According to ML-r2SCAN, LaB6 on GaSb(110) has an interfacial energy γ of 1.2 J/m².
According to ML-r2SCAN, AgCuNiSnO4 (P2/m, #10) has a formation energy of -1.1 eV per atom.
At the ML-r2SCAN, without spin-orbit coupling, over all directions level, Sr8Zn3GaSe12 (Cm, #8) shows an electron effective mass m* of 1.2 m₀.
According to ML-r2SCAN+rVV10, Pna21 ZnCl2(010) on Fm-3m YH2(111) (remark: this method failed a lab check) has an ideal work of separation (W_sep) of 1.2 J/m².